Surrogate-model predictions

bulk 2H-WS2, Y in place of one W atom next to a vacant S site / ML-HSE06 (remark: shallow levels aren't counted) / -1/-2 level, VBM-referenced: 0.61 eV
tetragonal SrTiO3 [I4/mcm], La atom occupying a Sr site paired with Y at a Ti site / ML-estimated HSE06 / charge-conserving binding energy for La_Sr(+1) + Y_Ti(-1) → La_Sr–Y_Ti(0): -0.15 eV